Properties predicted by machine learning

Zr4TiBi (C2/c, #15) by ML-r2SCAN => vibrational Helmholtz free energy at 298 K -36 meV per atom
YNiAl4Ge2 (R-3m, #166) by ML-r2SCAN => vibrational Helmholtz free energy at 298 K 2 meV per atom
Cs2H2V2O7 (C2/c, #15) by ML-r2SCAN => vibrational Helmholtz free energy at 298 K 57 meV per atom
Gd3AlN6O15 (P21, #4) by ML-r2SCAN => vibrational Helmholtz free energy at 298 K 63 meV per atom
Ba2CaNiAl2F14 (C2/c) by ML-r2SCAN => vibrational Helmholtz free energy at 298 K 21 meV per atom
Ag2HgS2 (P21/c, #14) by ML-r2SCAN => vibrational Helmholtz free energy at 298 K -58 meV per atom
Ca2FeAsO6 (P21/c, #14) by ML-r²SCAN+U => vibrational Helmholtz free energy at 298 K 44 meV per atom
Sc2WTe4 (P-42m, #111) by ML-r²SCAN+rVV10 => vibrational Helmholtz free energy at 298 K -41 meV per atom